Estimates for ideal, clean interfaces

K(110) on NbSi2(0001) / ML-r²SCAN+rVV10 (remark: this method has passed no lab check, and failed one on pairs that react) / work of separation: 0.93 J m⁻²
TiGe2(010)/LiZn(111) junction / ML-r²SCAN+rVV10 / work of separation: 1.59 J m⁻²